Every entry in this file is a machine-learned estimate of what the listed functional would return, not a calculated or measured result. Some random noise has been added.

Result for a defect pair in InP (F-43m) with the Zr_i defect next to Fe on the In sublattice (remark: all defects neutral), estimated HSE06 level, defect-defect binding energy: 1.72 eV.
For Cl substituting for O next to the Hf_i defect in anatase TiO2 (remark: all defects neutral), the defect-defect binding energy at the estimated HSE06 level of theory is about -0.7 eV.
The entry for the first-neighbour pair formed by Al at an interstitial site and the P-on-Zr substitution in ZrO2 records the estimated HSE06 pair binding energy (neutral charge states, negative if unbound) as 3.2 eV.
Our estimated HSE06 estimate of the binding energy (energy released when two neutral defects form a neutral pair) for As occupying one W site immediately neighbouring P substituting for W in monolayer WS2 is 1.3 eV.
We consider the Sc interstitial with Sb occupying one O site as its nearest neighbour in MgO (Fm-3m), for which the estimated HSE06 binding energy (drop in energy from two distant neutral defects to one neutral pair) is 7.7 eV.
With the estimated HSE06 functional, the complex binding energy (sum of the two neutral formation energies minus that of the neutral pair) for fluorite CaF2 containing a single Be atom replacing Ca and P occupying one Ca site as nearest neighbours works out to about 1.2 eV.
